Learned estimates of DFT results for materials that may not exist.

Calculations on Au9In12Mg3Sr2Ba4 in R-3m, rhombohedral with ML-DFT (r2SCAN) yield a volume per atom of 26 Å^3/atom.
With ML-DFT (r2SCAN), we obtain for PdIrNiInSc4 in C2/m, monoclinic a DOS at the Fermi level of 0.57 per eV per atom.
Calculations on Ag2P2O7 in P-1 (at 300 K) with ML-r2SCAN+U yield a κ_lat of 2.2 W/(m·K).
Calculations on SnSc7Ge2N2 in Cmmm, orthorhombic with ML-DFT (r2SCAN) yield a ρλ along the most favorable axis of 24 ×10⁻¹⁶ Ω m².
With ML-HSE06+SOC, we obtain for the junction between InGaAs (In fraction 0.875) and InGaP (In fraction 0.5) grown on InP(001) a predicted band gap of In0.875Ga0.125As of 0.37 eV.
With ML-r2SCAN+rVV10, we obtain for P-6m2 MoP(0001) on R3m GeTe(11-20) a shortest film–substrate distance of 2.5 angstrom.
Calculations on HfTiSnC (hafnium titanium tin carbide) in P-6m2, hexagonal with ML-DFT (r2SCAN) yield an ε2^inter(0.5 eV) of 36.
With ML-DFT (r2SCAN), we obtain for Mn2OsAl intermetallic in F-43m, cubic a spin polarization of the density of states at the Fermi level of 22 %.
Calculations on Ga2GeO5 in R-3m, rhombohedral with ML-r2SCAN shifted to the HSE06 gap yield a photovoltaic efficiency limit of a 0.5 μm film from direct optical transitions of 0 %.
Calculations on a-Sc2O3-Ta2O5-HfO2 (molar ratio 44.4:26.5:29.1) with ML-r2SCAN+rVV10 (remark: a learned potential made the glass) yield an avg. bond length of 2.07 angstrom.
With ML-r2SCAN+rVV10, we obtain for LiNb6F19 (lithium niobium fluoride) in Pmma, orthorhombic an elastic modulus of 70 GPa.
With ML-r2SCAN+rVV10, we obtain for Ac3EuO4Cl4 in Pmm2, orthorhombic an electron density-of-states effective mass of 5 m0.